Approximate values: calculated results with some random noise added.

In this work, the (0/-) CTL above the VBM for F on O's site next to a vacancy of Ge in α-quartz GeO2 (P3121) (remark: F_O–v_Ge can rearrange into a lower defect) at the approximate DFT-r2SCAN level is about 2.31 eV.
Approximate DFT-HSE06 predicts the (2+/+) CTL above the VBM for Mg on Al's site next to N on O's site in θ-Al2O3 (C2/m) to be about 0.4 eV.
In this work, the (2-/3-) CTL above the VBM for a lanthanum–oxygen divacancy in A-type lanthanum oxide at the approximate PBE0 level is about 5.09 eV.
Entry for zirconium-site yttrium adjacent to a hydrogen interstitial in monoclinic zirconia (P2$_{1}$/c): approximate DFT-HSE06 (0/2-) CTL above the VBM = 4.0 eV.
Within approximate DFT-r2SCAN, the (+/0) CTL above the VBM for oxygen-site nitrogen adjacent to a vacant oxygen site in hexagonal lanthanum oxide (P$\bar{3}$m1) (remark: a level of N_O–v_O may be missing) comes to about 2.85 eV.
